A fitted model's guesses (not simulated directly):

| crystal | symmetry | functional | result |
|---|---|---|---|
| BrCdO3V | Pnma | ML-r2SCAN | Fröhlich coupling constant α for electrons 8.1 |
| cesium tetrathiotungstate | Pnma | ML-r²SCAN+rVV10 and r²SCAN | hole Fröhlich parameter αh 4.3 |
| (102) BaFMgSb surface | P4/nmm | ML-r2SCAN | estimated surface bandgap Eg 1.21 eV |
| Ag2Hg6In3LiS12 | P-1 | ML-r²SCAN+rVV10 and r²SCAN | Fröhlich coupling constant α for electrons 0.66 |
| LaO8RbSe2 | P-3 | ML-r²SCAN shifted to the HSE06 gap | direct optical absorption coefficient α at λ = 589 nm 0.0 per μm |
| Au4CdHf4Mg2Zn | Cmmm | ML-r2SCAN | reflectance R(λ_dip) 47.7 % |
| Y7UMn7Bi9 | P4/nmm | ML-r²SCAN+rVV10 | Debye temperature θD 229 K |
| As3BaRh4Sr2 | P-4m2 | ML-r2SCAN | opaque-surface solar absorptance α_sol 48.6 % |